Al4Pt2Li in P4/mmm
functional: ML-DFT-r2SCAN
C33: 190 GPa

C3H5N2LiO4Se in P-1
functional: ML-r2SCAN+rVV10
C33: 41 GPa